None of the values below was calculated or measured; each is a machine-learned estimate of what the named method would yield. Some random noise has been added.

If you need the binding energy (neutral pair relative to its separate neutral parts, positive if bound) for the In_Si substitutional defect directly beside As on the Si sublattice in SiGe, ML-estimated HSE06 gives 1.5 eV.
ML-estimated HSE06 predicts the capture energy (drop in energy on adding one neutral interstitial to the neutral cluster) for an interstitial Hf atom attached to a vacancy decorated with four Ga on adjacent substitutional sites in Si to be 1.7 eV.
Applied to one B atom in an interstitial position added to a vacancy whose nearest neighbours include three Mg in Ge (Fd-3m) (remark: all defects neutral), ML-estimated HSE06 gives the interstitial trapping energy as about 2.6 eV.
With ML-estimated HSE06, the binding energy (separated minus paired, all defects neutral) for Si (Fd-3m) with Sb substituting for Si sitting right next to Te substituting for Si is -0.01 eV.
The ML-estimated HSE06 binding energy (drop in energy from two distant neutral defects to one neutral pair) for one Nb atom in place of a host Ge atom with N occupying one Si site as its nearest neighbour in SiGe (F-43m) is about 2.4 eV.
System: a substitutional Zr atom immediately neighbouring B at a site normally held by Ge in germanium; functional: ML-estimated HSE06; defect-pair binding energy (all species neutral, positive for attraction): 0.56 eV.
With exchange and correlation described by ML-estimated HSE06, the stepwise interstitial binding energy for a cluster of two Sn substituted next to a vacancy in silicon with the Au_i defect attached (remark: all defects neutral) is 4.03 eV.
For the Fe interstitial with a single Ni interstitial as its nearest neighbour in SiGe, ordered as zinc blende (the real alloy is random), ML-estimated HSE06 gives the neutral binding energy (referenced to the two isolated neutral defects, positive if pairing is favoured) as about 1.0 eV.
Turning to interstitial Ru directly beside one Al atom in place of a host Si atom in SiGe, ordered as zinc blende (the real alloy is random), the ML-estimated HSE06 binding energy (separated minus paired, all defects neutral) amounts to about 1.3 eV.
The table lists the ML-estimated HSE06 defect-pair binding energy (all species neutral, positive for attraction) for one As atom in place of a host Ge atom as a nearest neighbour of the Li-on-Si substitution in SiGe, ordered as zinc blende (the real alloy is random) as about 1.7 eV.
The ML-estimated HSE06 total cluster binding energy for the vacancy-centred S2P2V cluster in Si (Fd-3m) (remark: all defects neutral) is 9.2 eV.
According to ML-estimated HSE06, the total binding energy for a vacancy decorated with one S and two In on adjacent substitutional sites in silicon (remark: all defects neutral) equals 6.2 eV.
The ML-estimated HSE06 data give the incremental interstitial binding energy for a cluster of two Te substituted next to a vacancy in germanium after capturing the Pt interstitial (remark: all defects neutral) as 2.8 eV.
According to ML-estimated HSE06, the neutral binding energy (referenced to the two isolated neutral defects, positive if pairing is favoured) for W occupying one Ge site immediately neighbouring Ru at a site normally held by Ge in Ge (Fd-3m) equals 1.2 eV.
The neutral complex binding energy that ML-estimated HSE06 assigns to the nearest-neighbour configuration of the Na_Si substitutional defect and the Cu_Si substitutional defect in SiGe, ordered as zinc blende (the real alloy is random) is 0.7 eV.
